Machine-learning estimates (not first-principles results).

According to ML-r²SCAN, FeNi on top of amorphous alumina, with 4.5 interfacial O atoms per nm² (remark: a learned potential made the glass) has a work of separation with slabs frozen at the interface geometry of 2.18 J m-2.
At the ML-HSE06 level, N on Se's site in SrCaSe2 (space group P4/nmm) (remark: further charges may be stable) shows a (0/1-) acceptor level above the valence band of 1.28 eV.
At the ML-r2SCAN+rVV10 level, the cobalt molybdenum telluride CoMoTe4 (space group R3m) shows a predicted band gap of 0.00 eV.
According to ML-r2SCAN+U+rVV10 and HSE06, ScO2 (space group P-3m1) has an ε_inf of 3.77.